Estimates, from a fitted model

# ML-estimated elastic constant c11 [GPa]; ML-estimated bulk modulus B [GPa]; ML-estimated Debye θ [K]
Al₂GeSe₅SAg₂ | 62 42 214
Zr₀.₉₆Ti₀.₀₄C₀.₉₄ | 460 220 702
Sr(HO)₂ | 90 32 337
Li0.85In1.15 | 59 39 234
Al₂Ir₃Rh₃O₁₂ | 390 240 449
Mn₂.₉₄Fe₀.₀₆O₄ | 240 160 483
BaNiC₂O₆ | 170 72 391
K₂In₂GeAs₂P₂ | 63 31 216
CaMo13 | 370 240 394
Cu2AlFe | 150 130 371
TaTiV | 180 140 243
Si0.03C0.97 | 1000 380 1916
Sr₃Ca₂Cl₃F₇ | 110 62 351
MoTaV (Im-3m) | 340 230 324
Ti₀.₁₄V₀.₈₆ | 200 150 383
PbMg₀.₁₂Nb₀.₈₈O₃ | 160 100 318
Mn₂.₄₃Fe₀.₄₄₁₈Co₀.₀₂₈₂Ca₀.₁₂Al₁.₉₈Si₃O₁₂ | 300 180 724
Al₀.₈Co₅.₀₅₆Fe₁.₂₆₄W₀.₈₈ | 290 210 445
Tb₂Sn₂Os | 150 90 240
Ni₀.₆₇Mn₀.₃₃ | 210 150 427
CaIr₄Sb₁₂ | 180 100 251
aluminum(II) oxide (AlO) (P6₃mc) | 220 120 640
Eu5In3 | 48 27 161
Mn₂C | 290 180 530